Values estimated by a neural network:

[ML-HSE06] tetragonal Ba3Dy2I2O5 in I4/mmm: ε∞ = 3.88
[ML-r2SCAN] orthorhombic As3Rb2 in Fmmm: electronic part of the relative permittivity at the r²SCAN level = 5.29